Estimates, from a fitted model

# ML-estimated C_44 [gigapascals]; ML-estimated total thermal conductivity [W/(m K)]
Cu4 N1 [Pm-3m]: 29.8, 3.34
KCl0.11Br0.89: 5.4, 2.57
Ga2 Nd5 Ni3: 24.2, 4.02
La1.93Sr0.07AgO4: 42.7, 5.0
Co2O3: 132, 17.2
PbMg0.7Nb0.3O3: 63, 1.69
Au1 Co1: 78, 45.1
Bi7 Mo3: 22.7, 2.85
GdB2Ni0.1Co1.9C: 78, 19.7
Gd0.9La0.1: 22.2, 6.1
Er0.203Ti0.812S2: 25.6, 1.68
V0.92Nb0.08: 32.2, 17.9
Ca2 F10 Fe1 Si1: 25.5, 1.63
Al1 Ca3 Cl9 O36: 13.3, 1.86
Cd1 O7 Si2 Sr2: 42.6, 2.07
EuZr2: 25.0, 10.1
Ag3 Ni1: 58, 153
Ge1 O4 Sr2: 42.5, 2.61
Ge0.64Sn0.36: 44.8, 11.6
N1.7As0.3: 5.6, 4.45
CoB2O4: 109, 10.0
LaTbO3: 65, 2.17
Ag2 Nb1: 43.4, 47.4
Sn0.4Ge0.6: 43.6, 8.9